Estimates, from a fitted model

Each compound, then its ML-estimated polycrystalline bulk modulus [gigapascals]
fluorine | 4.0
CoRuCuFe | 180
Sn(Mo3O4)2 | 150
SiH11C6N | 9
AlBrO | 37
NdNiP | 110
InCl2.85O0.15 | 17
ZnBi2Se4 | 38